# Predictions of a model fitted to DFT (not first-principles results)

With ML-r²SCAN+rVV10, we obtain for a (001)-oriented surface of W$_{2}$MoTe$_{4}$ (P$\bar{1}$, No. 2) a surface energy γ of 0.22 J m-2.
With ML-r²SCAN+rVV10 with HSE06 band edges, we obtain for a film of rhombohedral LaAlO$_{3}$(11$\bar{2}$0) on cubic CdS(110) a valence band discontinuity ΔE$_{v}$ (positive if higher in the film) of -1.37 eV.
With ML-r²SCAN, we obtain for GdWO$_{4}$H (Cmmm, No. 65) (temperature: 300 K) a κ$_{L}$ (isotopically pure) of 6.3 W m⁻¹ K⁻¹.
Calculations on the β-Al$_{x}$In$_{1-x}$GaO$_{3}$ (x = 0.5)/β-AlGaO$_{3}$ heterojunction (substrate: β-Al$_{0.5}$In$_{0.25}$Ga$_{1.25}$O$_{3}$(010)) with an ML model of a dielectric-dependent hybrid + spin-orbit coupling (remark: this method failed a lab check) yield a valence band discontinuity ΔE$_{v}$ (positive if higher in the first layer) of 0.21 eV.
With ML-r²SCAN, we obtain for Ca$_{2}$PtO$_{4}$ (Pbam, No. 55) a shear elastic modulus of 64 GPa.
Calculations on In$_{2}$Ge$_{8}$Te$_{2}$S$_{7}$ (R32, No. 155) with ML-r²SCAN+rVV10 (remark: without LO-TO splitting) yield a highest phonon wavenumber at q = 0 (without LO–TO splitting) of 325 cm-1.
With ML-r²SCAN with HSE06 band edges, we obtain for a F-for-O substitution (FO) in KBa$_{4}$(BO$_{3}$)$_{3}$ (Ama2, No. 40) (Δμ at the growth limit of lowest defect ΔH$_{f}$) (remark: further charges may be stable) a ΔH$_{f}$ (E$_{F}$ = E$_{VBM}$ + E$_{g}$/2) of 0.26 eV.
Calculations on a film of monoclinic ScAl$_{3}$N$_{4}$(010) [wurtzite (11-20)] on orthorhombic MgSiN$_{2}$(010) with ML-r²SCAN+rVV10 with HSE06 band edges yield a valence band discontinuity ΔE$_{v}$ (positive if higher in the film) of 0.10 eV.
With ML-HSE06 with spin-orbit coupling where it matters, over all directions, we obtain for RaSr$_{7}$Al$_{14}$Fe$_{2}$O$_{32}$ (R3m, No. 160) a conduction-band effective mass of 25.1 m_0.
Calculations on the Rh–Zr antisite pair in LaZrGeRh (I$\bar{4}$m2, No. 119) (charge: 0) with ML-r²SCAN yield a site-exchange energy for two neighboring atoms of 1.94 eV.
With ML-rev-vdW-DF2, we obtain for a (112)-oriented surface of VBi (P4/nmm, No. 129) a surface energy γ of 0.57 J m-2.
Calculations on BaFeRhP2 (I-4m2) with ML-r²SCAN yield a predicted E$_{g}$ of 0.00 eV.
Calculations on ZnV2Se4S2 (R3m) with ML-r²SCAN+rVV10 yield a shear elastic modulus of 20.8 GPa.
Calculations on BaAs2F12 (P-1) with ML-r²SCAN+rVV10 yield a static ε$_{r}$ of 5.37.
With ML-r²SCAN+U, we obtain for Sr$_{3}$Ta$_{2}$As$_{2}$O$_{11}$ (Pnma, No. 62) a shear elastic modulus of 45.6 GPa.
With ML-r²SCAN, we obtain for CePdB (Fdd2, No. 43) an intrinsic resistivity at 300 K of 115 μΩ·cm.
Calculations on Cu and Nb on each other's sites in Nb4CuP (P4/mcc) (charge: 0) with ML-r²SCAN yield a site-exchange energy for two neighboring atoms of 1.84 eV.
With an ML model of a dielectric-dependent hybrid + spin-orbit coupling, we obtain for the PbZr$_{x}$Ge$_{1-x}$O$_{3}$ (x = 0.25)/KTaO$_{3}$ heterojunction (substrate: KTaO$_{3}$(001)) (remark: this method failed a lab check) a valence band discontinuity ΔE$_{v}$ (positive if higher in the first layer) of 0.85 eV.
Calculations on the La$_{0.5}$Bi$_{0.5}$Al$_{0.75}$Sc$_{0.25}$O$_{3}$/KTa$_{x}$Sb$_{1-x}$O$_{3}$ (x = 0.25) heterojunction (substrate: SrZr$_{0.5}$Sn$_{0.5}$O$_{3}$(001)) with an ML model of a dielectric-dependent hybrid + spin-orbit coupling (remark: this method failed a lab check) yield a conduction band discontinuity ΔE$_{c}$ (positive if higher in the second layer) of -2.25 eV.
Calculations on a (0001)-oriented surface of Mn$_{3}$PI$_{2}$ (P$\bar{3}$m1, No. 164) with ML-r²SCAN+rVV10 yield an ionization energy of 4.83 eV.
With ML-r²SCAN, we obtain for a neutral Mg monovacancy (VMg) in magnesium hafnate (I4/mcm, No. 140) (Mg-rich conditions) an E$_{form}$ of 6.94 eV.
Calculations on a-Sn$_{24.1}$Zn$_{7.9}$Si$_{4}$O$_{64}$ with ML-r²SCAN+rVV10 (remark: a learned potential made the glass) yield a mass density (ρ) of 5.97 g/cc.
With ML-r²SCAN, we obtain for a (101)-oriented surface of YScS$_{3}$ (I2$_{1}$2$_{1}$2$_{1}$, No. 24) a surface energy γ of 0.69 J m-2.
With ML-r²SCAN, we obtain for Cd$_{2}$ZnS$_{3}$ (Cc, No. 9) (temperature: 300) an isotopically pure average lattice thermal conductivity at 300 K (r2SCAN, BTE) of 8.1 W m⁻¹ K⁻¹.
Calculations on NaNpCl5 (C2/c) with ML-r²SCAN+rVV10 yield a valence-band hole effective mass of 15.4 m_0.
With ML-r²SCAN, we obtain for a-Ti–In–Sb–Te (60 at.% Ti, 15 at.% In, 7 at.% Sb and 18 at.% Te) (remark: a learned potential made the glass) a static relative permittivity of 18.8.
With an ML model of a dielectric-dependent hybrid + spin-orbit coupling, we obtain for the KTaO$_{3}$/SrSnO$_{3}$ heterojunction (substrate: LaAl$_{0.75}$Sc$_{0.25}$O$_{3}$(001)) (remark: this method failed a lab check) a valence band discontinuity ΔE$_{v}$ (positive if higher in the first layer) of 0.40 eV.
With ML-r²SCAN+rVV10, we obtain for a (112)-oriented surface of Sr$_{3}$Pd$_{2}$B$_{2}$ONb$_{2}$ (I4/mmm, No. 139) a surface energy γ of 1.12 J m-2.
Calculations on eulytine-type Bi$_{4}$Ge$_{3}$O$_{12}$(110) on B2 YbIn(110) with ML-r²SCAN+rVV10 (remark: this method failed a lab check) yield a work of interfacial separation of 2.47 J m-2.
With ML-r²SCAN+rVV10, we obtain for a (110)-oriented surface of InScGa (Cmcm, No. 63) a surface energy γ of 1.24 J m-2.
With ML-r²SCAN+rVV10, we obtain for a (20$\bar{1}$)-oriented surface of Ni$_{8}$PtAl$_{18}$S$_{36}$ (C2/m, No. 12) a surface energy γ of 0.60 J m-2.
Calculations on ordered Cs$_{0.5}$K$_{0.5}$BSe$_{3}$ (P1, No. 1) with ML-HSE yield a ΔH$_{f}$ of -0.65 eV per atom.